# Predictions of a model fitted to DFT for known or invented materials (not first-principles results)

ML-r2SCAN predicts that a NpCoRh(10-10) slab (P-62m, no. 189) has a workfunction of 3.25 eV.
ML-r²SCAN with HSE06's shift gives amorphous 56B2O3·44Y2O3 (remark: a learned potential made the glass; this method failed a lab check) an estimated optical band gap (Tauc) of 6.43 eV.
ML-r2SCAN gives an AgGeF3(100) slab (Pa-3, no. 205) a surface formation energy of 0.11 J m⁻².
ML-r²SCAN+U gives NiMn(PO4)2 (C2/m) (remark: without LO-TO splitting) a highest optical phonon frequency at Γ of 1159 cm⁻¹.
ML-r²SCAN+rVV10 predicts that bilayer Sr2CuO2Br2 (remark: this method failed a lab check) has an interfacial work of separation of 0.297 J m⁻².
ML-r²SCAN with hybrid band edges gives the amorphous Al0.9Hf0.1N1.03/ML molybdenum disulfide heterojunction (remark: a learned potential made the glass; this method failed a lab check) a CBO (barrier for electrons) of 1.33 eV.
ML-r²SCAN+rVV10 predicts that a Th2WTc(10-1) slab (P21/m, no. 11) has a surface formation energy of 1.35 J m⁻².
ML-r2SCAN predicts that LaCo9Si4 (I4/mcm) has a formation enthalpy of -0.40 eV per atom.
ML-r²SCAN+U gives NiSeO2 (C2, no. 5) a shear modulus of elasticity of 19.5 GPa.
ML-HSE06 gives Rb2Ba4Na6BH3O11 (P21/m, no. 11) an estimated E_gap of 4.39 eV.
ML-HSE06+SOC predicts that AlxGa1−xAs (x = 0.625)/ZnxMg1−xS (x = 0.0625) on a (110) GaAs substrate (remark: this method failed a lab check) has a conduction band discontinuity ΔEc (positive if higher in Zn0.0625Mg0.9375S) of 0.03 eV.
ML-r2SCAN gives a La4Ni2N(31-1) slab (C2/m, no. 12) a workfunction of 2.64 eV.
ML-r2SCAN predicts that Fe6BeGa (Immm, no. 71) has a Drude plasma frequency of 5.00 eV.
ML-r²SCAN+rVV10 gives Mn2NbS6 (C2/m, no. 12) a shear modulus of elasticity of 20.5 GPa.
ML-r2SCAN predicts that the (131) surface of NaTlZn4Te5S (P-1) has a VBM depth below vacuum of 5.35 eV.
ML-HSE06+SOC predicts that AlxGa1−xN (x = 0.375)/aluminum antimonide on a (0001) GaN substrate (remark: this method failed a lab check) has a conduction band discontinuity ΔEc (positive if higher in AlSb) of -0.43 eV.